# Predictions of a model fitted to DFT for possibly hypothetical materials (not calculations)

crystal	space group	system	theory	result
Cr2AlInO6	R3	-	ML-r²SCAN+U	hole effective mass along c 3.7 m_e
RhGa2Tl3F12	P-1	-	ML-r2SCAN	optical refractive index 1.72
Nb2Mg3O8	Cmce	at 300 K	ML-r2SCAN	lattice component of thermal conductivity (κl) 9.0 W m⁻¹ K⁻¹
ThZnGa	Imm2	-	ML-r2SCAN	reflectance at 450 nm 56.3 %